These calculated values have been blurred a little, so none is exact

formula  space group  system  theory  remark  result
ferroelectric orthorhombic HfO2  -  nearest-neighbour configuration of a single C atom replacing O and Ta at a site normally held by Hf  approximate HSE06  C_O–Ta_Hf(+7) may not be converged; the host may rearrange around C_O(+6); C_O(+6) may not be converged  defect-pair binding energy for C_O(+6) + Ta_Hf(+1) → C_O–Ta_Hf(+7) -1.3 eV
zinc-blende AlAs  -  Be occupying one Al site paired with the V_As defect at nearest-neighbour distance  approximate HSE06  -  thermodynamic 0/-1 level above the valence band 1.59 eV
wurtzite AlN  P63mc  S on N's site next to Zr on Al's site  approximate HSE06  -  neutral binding energy 1.39 eV
monoclinic ZrO2  -  Hf on the Zr sublattice immediately neighbouring Y occupying one Zr site  approximate HSE06  the host may rearrange around Y_Zr(+1)  binding energy of the pair in charge state +1 -0.11 eV
bulk 2H-MoS2  -  single Ta atom replacing Mo next to the V_Mo defect  approximate HSE06  -  binding energy of the complex formed via Ta_Mo(-1) + v_Mo(-1) → Ta_Mo–v_Mo(-2) -0.6 eV
α-quartz SiO2  -  C on O's site next to a vacancy of O  approximate HSE06  C_O–v_O(-1) has rearranged away from the named sites  binding energy (attraction positive) for C_O(-1) + v_O(0) → C_O–v_O(-1) 1.58 eV
zinc-blende GaAs  -  Be_Ga-Ga_As pair  approximate HSE06  -  thermodynamic charge transition level (+1/0) from the valence band 0.21 eV
α-Al2O3  -  F on O's site next to a vacancy of O  approximate HSE06  -  transition level above valence band (+2/+1) 3.39 eV
4H-SiC  P63mc  As_Si-Ti_Si pair  approximate HSE06  -  neutral binding energy 0.87 eV
2H-WSe2  P63/mmc  Cl_Se-Re_W complex  approximate HSE06  -  +2/+1 ionization level above the VBM 0.23 eV
silicon  -  substitutional Au on the Si site immediately neighbouring substitutional Sb on the Si site  approximate HSE06  at or just beyond a band edge in HSE06  ε(-1/-2) − E_V 0.96 eV
rhombohedral LaAlO3  -  H_i with charge +1  approximate r2SCAN  -  migration enthalpy (in all three dimensions) 0.46 eV
monoclinic Ga2O3  -  Al on Ga's site next to Ti on Ga's site  approximate HSE06  -  binding energy with pair and constituents neutral -0.64 eV
SiGe  -  diffusing Au interstitials carrying total charge -1, ordered zinc-blende  approximate r2SCAN  -  migration barrier (in all three dimensions) 1.05 eV
rutile GeO2  -  F_O–V_O pair, q = +3  approximate r2SCAN  The guest and the vacancy have formal charges of one sign, so they may repel, and be kept together only by the definition  long-range migration barrier (along [0 0 1]) 1.52 eV
bixbyite In2O3  Ia-3  H_i defect with the Ti_In substitutional defect as its nearest neighbour  approximate HSE06  -  reaction energy gain for Ti_In(+1) + H_i(+1) → Ti_In–H_i(+2) -0.18 eV